an ML model of a learned potential predicts that amorphous SiSbTeS (atomic ratio Si:Sb:Te:S = 19:12:8:61) has a mass density of 2.70 g/cm³.
an ML model of a learned potential gives amorphous Sb23Si11S66 a mass density of 3.07 g/cm³.
an ML model of a learned potential gives amorphous GeSbTeSe (atomic ratio Ge:Sb:Te:Se = 6:20:54:20) a mass density of 5.56 g/cm³.
an ML model of a learned potential predicts that amorphous SiSbSeS (atomic ratio Si:Sb:Se:S = 13:23:47:17) has a mass density of 4.03 g/cm³.
an ML model of a learned potential predicts that amorphous SiTe (atomic ratio Si:Te = 9:91) has a mass density of 5.45 g/cm³.
an ML model of a learned potential gives amorphous Ta–Si–Y–O (16.4 at.% Ta, 9.5 at.% Si, 5.7 at.% Y and 68.5 at.% O) a mass density of 5.44 g/cm³.
an ML model of a learned potential gives amorphous Y–Si–O–N (22.2 at.% Y, 18.1 at.% Si, 40 at.% O and 19.7 at.% N) a mass density of 4.27 g/cm³.
an ML model of a learned potential predicts that amorphous Ga18Sb11Ge4S67 has a mass density of 3.26 g/cm³.